Surrogate-model predictions for materials that may not exist:

We ran ML-DFT-r2SCAN on YPa3Fe7As6 (Fmmm) and found that its density is 9.2 g cm⁻³.